Estimates for ideal, clean interfaces

1. NiPS₃(001) (C2/m) deposited on K₃Sb(0001) (P6₃/mmc): ML-predicted r2SCAN+rVV10 ideal work of separation 0.58 J/m2
2. TbMg(100) (Pm-3m) deposited on ZnCN₂(110) (I-42d): ML-predicted r2SCAN+rVV10 (remark: this method failed a lab check: work of separation) ideal work of separation 2.07 J/m2
3. Cu(100) (Fm-3m) deposited on NbIr(110) (P4/mmm): ML-predicted r2SCAN+rVV10 ideal work of separation 4.08 J/m2
4. LaCu₂(0001) (P6/mmm) deposited on SrTl(111) (Pm-3m): ML-predicted r2SCAN+rVV10 ideal work of separation 1.78 J/m2
5. Fm-3m Ag(111) on P-3m1 Ag2F(01-11): ML-predicted r2SCAN+rVV10 ideal work of separation 1.65 J/m2
6. TiAl(001) (P4/mmm) deposited on NiMnSb(100) (F-43m): ML-predicted r2SCAN+rVV10 ideal work of separation 4.14 J/m2
7. Fm-3m Ni(110) on Pbcn W2C(101): ML-predicted r2SCAN+rVV10 ideal work of separation 4.96 J/m2
8. Pmmn RuB2(001) on I4/mcm Hf2Si(001): ML-predicted r2SCAN+rVV10 ideal work of separation 4.72 J/m2
9. Al(111) in contact with Pb-terminated PbTiO₃(100): ML-predicted r2SCAN+rVV10 (remark: this method failed a lab check: a work of adhesion's change between two substrates) ideal work of separation 0.72 J/m2
10. VP(10-10) (P6₃/mmc) deposited on AuSn(10-11) (P6₃/mmc): ML-predicted r2SCAN+rVV10 ideal work of separation 1.45 J/m2
11. P4/nmm BiOBr(001) on P63/mmc MoS2(0001): ML-predicted r2SCAN+rVV10 ideal work of separation 0.26 J/m2
12. Na₃As(0001) (P6₃/mmc) deposited on CaGeN₂(110) (I-42d): ML-predicted r2SCAN+rVV10 ideal work of separation 0.57 J/m2
13. TlInSe₂(211) (I4/mcm) deposited on AgIn₅Se₈(001) (P-42m): ML-predicted r2SCAN+rVV10 ideal work of separation 0.38 J/m2
14. NdMg₂(100) (Fd-3m) deposited on PtGeSe(100) (Pca2₁): ML-predicted r2SCAN+rVV10 (remark: this method failed a lab check: work of separation) ideal work of separation 2.56 J/m2
15. Rh(111) in contact with Pd₂Si(0001): ML-predicted r2SCAN+rVV10 (remark: this method has passed no lab check, and failed one on pairs that react) ideal work of separation 3.58 J/m2
16. ZnTe(110) (F-43m) deposited on InP(100) (F-43m): ML-predicted r2SCAN+rVV10 ideal work of separation 0.68 J/m2
17. Fm-3m Al(111) on Pnma PtGe(011): ML-predicted r2SCAN+rVV10 ideal work of separation 1.92 J/m2
18. P42/mmc PtS(101) on I41/a HfGeO4(001): ML-predicted r2SCAN+rVV10 ideal work of separation 0.5 J/m2
19. Pd₄Se(110) (P-42₁c) deposited on SrMg₂Bi₂(10-11) (P-3m1): ML-predicted r2SCAN+rVV10 (remark: this method failed a lab check: work of separation) ideal work of separation 2.11 J/m2
20. Pbca ZnAs(001) on I41/a BaMoO4(101): ML-predicted r2SCAN+rVV10 ideal work of separation 0.47 J/m2
21. Pd₂Si(10-10) (P-62m) deposited on Ir(110) (Fm-3m): ML-predicted r2SCAN+rVV10 ideal work of separation 4.16 J/m2
22. RbAlF₄(100) (P4/mbm) deposited on ZnGeN₂(100) (Pna2₁): ML-predicted r2SCAN+rVV10 ideal work of separation 1 J/m2
23. LaZn₅(11-21) (P6/mmm) deposited on TiRe(100) (Pm-3m): ML-predicted r2SCAN+rVV10 ideal work of separation 3.81 J/m2
24. Os(0001) in contact with Si-terminated W₅Si₃(110): ML-predicted r2SCAN+rVV10 (remark: this method has passed no lab check, and failed one on pairs that react) ideal work of separation 4.17 J/m2